Surrogate-model predictions for known or invented materials.

formula  symmetry  method  result
YSc5Pd4  P4/mmm  ML-DFT-r2SCAN  second-order elastic constant C66 38.2 GPa
tetragonal SnBa2Sb4  P-4m2, #115  ML-r²SCAN+rVV10  reflectance at the dip 31.4 %